Rough figures, taken from calculations and perturbed at random

{"compound": "polar orthorhombic HfO2", "space_group": "Pca2_1", "system": "Ta(Hf)-La(Hf)", "method": "approximate HSE06", "Eb (La(Hf)′ + Ta(Hf)^× ⇌ (La(Hf)–Ta(Hf))′, positive if bound) [eV]": -0.42}
{"compound": "ordered Hf0.5Zr0.5O2", "space_group": "Pc", "system": "H(i)-Ga(Hf), ordered alloy phase", "method": "approximate HSE06", "Eb (Ga(Hf)′ + H(i)^• ⇌ (Ga(Hf)–H(i))^×, positive if bound) [eV]": 0.61}
{"compound": "alpha-Al2O3", "space_group": "R-3c", "system": "H(i)-N(O)", "method": "approximate HSE06", "Eb (EF at midgap, positive if bound) [eV]": 2.38}
{"compound": "diamond cubic Si", "system": "Se(Si)-Al(Si)", "method": "approximate HSE06", "Eb (Al(Si)′ + Se(Si)^•• ⇌ (Al(Si)–Se(Si))^•, positive if bound) [eV]": 1.81}
{"compound": "wurtzite GaN", "system": "F(i)-F(i)", "method": "approximate HSE06", "remark": "the host may rearrange around F_i–F_i(0); F_i can rearrange into a lower defect", "Eb (neutral defects, positive if bound) [eV]": 2.19}
{"compound": "4H-SiC", "space_group": "P63mc", "system": "Be on Si's site next to P on C's site", "method": "approximate HSE06", "Eb (Be(Si)′′ + P(C)^• ⇌ (Be(Si)–P(C))′, positive if bound) [eV]": 1.99}
{"compound": "alpha-quartz SiO2", "system": "V(O)-F(O)", "method": "approximate HSE06", "remark": "F_O–v_O(+3) may not be converged", "Eb (F(O)^• + V(O)^•• ⇌ (F(O)–V(O))^•••, positive if bound) [eV]": -1.02}